# Approximate values from a learned model for known or invented materials

Ba3La2Si3O12 (Ia-3d), (110) surface | ML-r2SCAN | surface formation energy 0.97 J/m2